At the ML-HSE06 + spin-orbit coupling level, a GaAs/AlAs₁₋ₓSbₓ (x = 0.5) heterostructure (substrate: AlAs(001)) (remark: this method failed a lab check) shows an electron barrier from the first layer into the second of 0.08 eV.